Estimates for ideal, clean interfaces

cobalt disilicide (110)/hexagonal carbon (0001) interface; ML-predicted r2SCAN+rVV10; work of separation 0.36 J/m²
molybdenum digermanide (101)/tantalum (110) interface; ML-predicted r2SCAN+rVV10; work of separation 4.11 J/m²
LaZn5 (11-21)/cubic tantalum nitride (100) interface; ML-predicted r2SCAN+rVV10; work of separation 1.82 J/m²
actinium dihydride (110)/Zr3Te (101) interface; ML-predicted r2SCAN+rVV10; work of separation 1.58 J/m²
NaTmS2 (10-14)/rhombohedral molybdenum disulfide (0001) interface; ML-predicted r2SCAN+rVV10; work of separation 0.34 J/m²
calcium cyanamide (01-12)/strontium metatantalate (001) interface; ML-predicted r2SCAN+rVV10; work of separation 0.77 J/m²
Pm-3m TmTl(110) on Fd-3m Gd2Sn2O7(110); ML-predicted r2SCAN+rVV10 (remark: this method failed a lab check: work of separation); work of separation 2.27 J/m²
pentatitanium trisilicide (10-11)/KSmS2 (0001) interface; ML-predicted r2SCAN+rVV10 (remark: this method failed a lab check: work of separation); work of separation 0.77 J/m²
nickel germanide (111)–platinum (001) interface; ML-predicted r2SCAN+rVV10 (remark: this method has passed no lab check, and failed one on pairs that react); work of separation 3.99 J/m²
Pm-3m TmAu(110) on Pm-3m BaSnO3(110); ML-predicted r2SCAN+rVV10 (remark: this method failed a lab check: work of separation); work of separation 2.61 J/m²
P-3m1 HfS2(0001) on P-3m1 Ac2O3(01-11); ML-predicted r2SCAN+rVV10; work of separation 0.99 J/m²
Al5C3N (0001)/potassium oxide (111) interface; ML-predicted r2SCAN+rVV10; work of separation 0.37 J/m²
Rb2HgO2 (001)/AgLaOS (102) interface; ML-predicted r2SCAN+rVV10; work of separation 0.45 J/m²
BaAg5 (11-21)/niobium-tin (110) interface; ML-predicted r2SCAN+rVV10; work of separation 2.34 J/m²
tetrapalladium sulfide (100)/ruthenium (10-10) interface; ML-predicted r2SCAN+rVV10; work of separation 4.1 J/m²
YPt3 (111)/Ba2Nb5O9 (001) interface; ML-predicted r2SCAN+rVV10; work of separation 1.82 J/m²
hexagonal carbon (0001)/copper diselenide (010) interface; ML-predicted r2SCAN+rVV10; work of separation 0.28 J/m²
lanthanum dihydride (111)/beryllium sulfide (110) interface; ML-predicted r2SCAN+rVV10 (remark: this method failed a lab check: work of separation); work of separation 1.05 J/m²
orthorhombic barium titanate (010)/strontium chloride (110) interface; ML-predicted r2SCAN+rVV10; work of separation 0.86 J/m²
NdPt2 (110)/BaB2Se6 (001) interface; ML-predicted r2SCAN+rVV10 (remark: this method failed a lab check: work of separation); work of separation 1.53 J/m²
Pm-3m ThRh3(110) on F-43m ZnSe(100); ML-predicted r2SCAN+rVV10 (remark: this method failed a lab check: work of separation); work of separation 2.1 J/m²
diplatinum silicide (100)/silver zinc tin sulfide (001) interface; ML-predicted r2SCAN+rVV10 (remark: this method failed a lab check: work of separation); work of separation 1.16 J/m²
Nb3Pt (100)/tungsten disilicide (001) interface; ML-predicted r2SCAN+rVV10; work of separation 4.47 J/m²
dysprosium (10-10)/Sr3P2O8 (0001) interface; ML-predicted r2SCAN+rVV10 (remark: this method failed a lab check: work of separation); work of separation 0.94 J/m²
Sr3P4 (100)/tin selenide (010) (Cmcm) interface; ML-predicted r2SCAN+rVV10; work of separation 0.68 J/m²
Fm-3m HfB12(110) on Cmcm Fe3Al2Si4(010); ML-predicted r2SCAN+rVV10; work of separation 3.99 J/m²
PdCoO2 (01−12)–lead (001) interface; ML-predicted r2SCAN+rVV10 (remark: this method has passed no lab check, and failed one on pairs that react); work of separation 1.23 J/m²
bismuth ruthenate (110)/lithium triborate (100) interface; ML-predicted r2SCAN+rVV10 (remark: this method failed a lab check: work of separation); work of separation 1.36 J/m²
P63/mmc ZrNi3(10-10) on Pm-3m Pd3Sn(110); ML-predicted r2SCAN+rVV10; work of separation 3.48 J/m²
PdGa (100)/Nb3Al2C (100) interface; ML-predicted r2SCAN+rVV10; work of separation 3.23 J/m²
titanium trialuminide (001)/indium arsenide (100) interface; ML-predicted r2SCAN+rVV10 (remark: this method failed a lab check: work of separation); work of separation 2.48 J/m²
aluminum (110)/Ta2Se3 (10-1) interface; ML-predicted r2SCAN+rVV10; work of separation 0.76 J/m²